# Machine-learning estimates for known or invented materials (not simulated directly)

When a (01-12) slab of Dy$_2$Mg$_3$TiGeO$_{10}$ (R32, #155) is calculated with an ML model of the study of adsorption in HSE06+D4 (starting from r2SCAN's structures), the HSE06+D4 adsorption energy of hydrogen is -0.07 eV.